Machine-learning estimates, not calculations

When the interface between Ir(001) and LaScO3(100) is calculated with ML-predicted r2SCAN+rVV10 (remark: this method failed a lab check: a work of adhesion's change between two substrates), the work of separation is 2.09 J/m².